Machine-learning estimates, not calculations

cubic PdAs$_{2}$(100)/orthorhombic PtGe$_{2}$(010)
functional: surrogate r²SCAN+rVV10
interfacial work of separation: 1.9 J m⁻²

hexagonal V$_{2}$AlC(0001)/GaSe(0001) [P$\bar{6}$m2]
functional: surrogate r²SCAN+rVV10
remark: this method failed a lab check: work of separation
interfacial work of separation: 1.5 J m⁻²